monolayer WSSe (S side down) on TaN(100) by ML-r2SCAN+rVV10 -> unrelaxed work of separation W_sep 1.47 J/m^2